* melt-quenched amorphous Ge13Si15Te72: an ML model of a learned potential density 4.86 g/cm³
* junction between InP and InxGa1−xP (x = 0.6875), strained to GaAs (001): ML-HSE06+SOC (remark: this method failed a lab check) electron barrier from the first layer into the second 0.14 eV